## MgCa4Te5 (I4/mmm)
ML-r2SCAN and r2SCAN+rVV10 results
birefringence δ: 0.004

## Fr4Ag2BiP (Cmcm, #63)
ML-r2SCAN and r2SCAN+rVV10 results
birefringence δ: 0.412

## CaVNb2O7 (P-1, #2)
ML-r2SCAN+U and HSE06 results
birefringence δ: 0.248

## CuAcTeS4 (I-4, #82)
ML-r2SCAN results
birefringence δ: 0.356

## CsPN7 (P212121, #19)
ML-r2SCAN results
birefringence δ: 0.171

## Na2P3 (Fmmm, #69)
ML-r2SCAN and r2SCAN+rVV10 results
birefringence δ: 0.577

## CsErZnO3 (Cmcm)
ML-r2SCAN results
birefringence δ: 0.130

## Cu2SnF8 (I222, #23)
ML-HSE06 results
birefringence δ: 0.042

## aluminum monotelluride (R3m, #160)
ML-HSE06 results
birefringence δ: 0.372

## Y3Ir5O12 (I-43m)
ML-HSE06 results
birefringence δ: 0.005

## Ag2CdSiSe4 (Pmn21, #31)
ML-r2SCAN, of the electrons alone, at long wavelengths results
birefringence δ: 0.080

## Bi2CuSbO6 (P21/c, #14)
ML-HSE06 results
birefringence δ: 0.113

## Ba3SnO4 (Amm2, #38)
ML-PBE0, of the electrons alone, at long wavelengths results
birefringence δ: 0.101

## CaScO(LuO3) (Pnma, #62)
ML-HSE06 results
birefringence δ: 0.043

## Na2TiO3 (C2/c, #15)
ML-HSE06, of the electrons alone, at long wavelengths results
birefringence δ: 0.206

## Na2Zn3(PO4)2(OH)2 (C2/m)
ML-r2SCAN+U and HSE06 results
birefringence δ: 0.023